Task: estimate the ML-r²SCAN result for hexagonal GaTi4N3 (space group P63/mmc, no. 194).
Answer: lowest Drude plasma frequency 1.69 eV

Q: What does ML-r²SCAN give for Mn3CPN (space group P-3m1)?
A: The lowest Drude plasma frequency is 1.57 eV.